## gadolinium borate (GdBO3) [Ibca], vacancy-mediated O self-diffusion, ion charge: -2, path: the easiest
ML-HSE06 on a learned potential's paths results
migration energy ΔEm: 0.55 eV

## CaY2Au3 [P4/mmm], (112) face
ML-RPBE results
energy of hydrogen adsorption with the revised Perdew–Burke–Ernzerhof (RPBE) functional: -0.36 eV

## I222 Ag2BaSnSe4(001)/R-3m B(01-12) junction
ML-r²SCAN+rVV10 with HSE06 band edges results
VBM of Ag2BaSnSe4 relative to B: 0.47 eV

## InP(001)/TaGe2 interface
ML-r2SCAN results
γ_int: 1.07 J m⁻²

## a-Al2O3–P2O5–SiO2 (69.5 mol% Al2O3, 21 mol% P2O5, 9.5 mol% SiO2)
ML-r²SCAN with HSE06's shift results
remark: a learned potential made the glass; this method failed a lab check
predicted Tauc gap energy ET: 6.33 eV

## NbVMn2 [P4/mmm]
ML-HSE06 results
predicted electronic band gap: 0.00 eV

## Rb2LiScCl6 [P-1]
ML-HSE06 results
ion-clamped dielectric constant: 2.78

## As2TeSe2 [R3m], As on the Te site, at the chemical potential limit most favorable to the defect
ML-r²SCAN+rVV10 with HSE06 band edges results
remark: further charges may be stable
formation energy with the Fermi level at midgap: 0.18 eV

## Si3C4Ga [P-43m]
ML-PBEsol results
bulk modulus B0: 210 GPa

## BaMoF6 [R-3], (0001) face, from the bulk band edges
ML-r²SCAN+U results
VBM depth below vacuum: 6.89 eV

## Ti3Rh2Pt6Cu [P4/mmm]
ML-r2SCAN results
bulk modulus B0: 245 GPa

## YHf3N3 [P6/mmm]
ML-r2SCAN results
room-temperature resistivity: 42.2 μΩ cm